Machine-learning estimates, not calculations

surrogate r2SCAN+rVV10 run on film of Cmcm Zr3AlN(001) on P4/mmm Sr2Nb5O9(001) finished: ideal work of separation = 2.19 J m⁻²
surrogate r2SCAN+rVV10 run on film of Im-3m Fe(111) on Fm-3m Ag(100) finished: ideal work of separation = 2.35 J m⁻²
surrogate r2SCAN+rVV10 run on Pm-3m LaPd3(100) on F-43m CdSe(110) (remark: this method failed a lab check: work of separation) finished: ideal work of separation = 1.6 J m⁻²
surrogate r2SCAN+rVV10 run on film of P63/mmc NiAs(10-10) on R-3 MgTiO3(01-12) (remark: this method failed a lab check: work of separation) finished: ideal work of separation = 0.59 J m⁻²
surrogate r2SCAN+rVV10 run on Ce(111) on Al2O3(11−20) (corundum structure) (remark: this method failed a lab check: a work of adhesion's change between two substrates) finished: ideal work of separation = 1.81 J m⁻²
surrogate r2SCAN+rVV10 run on R-3m Pt3Te4(0001) on Fd-3m YPt2(111) finished: ideal work of separation = 1.94 J m⁻²
surrogate r2SCAN+rVV10 run on film of Fm-3m LaTe(100) on Pm-3m HoHg(111) finished: ideal work of separation = 1.38 J m⁻²
surrogate r2SCAN+rVV10 run on film of R-3m HgIn(11-20) on F-43m BP(100) (remark: this method failed a lab check: work of separation) finished: ideal work of separation = 1.72 J m⁻²
surrogate r2SCAN+rVV10 run on film of Im-3m Fe(100) on P-4m2 AlInAs2(100) [zincblende (110)] (remark: this method failed a lab check: work of separation) finished: ideal work of separation = 2.53 J m⁻²
surrogate r2SCAN+rVV10 run on Ga(010) on top of GeO2(0001) (quartz type) (remark: this method failed a lab check: a work of adhesion's change between two substrates) finished: ideal work of separation = 0.3 J m⁻²
surrogate r2SCAN+rVV10 run on film of I4/m Nb4N5(100) on Fm-3m Pt(100) finished: ideal work of separation = 3.25 J m⁻²
surrogate r2SCAN+rVV10 run on film of Pm-3m TiRu(111) on Im-3m Mo(110) finished: ideal work of separation = 4.8 J m⁻²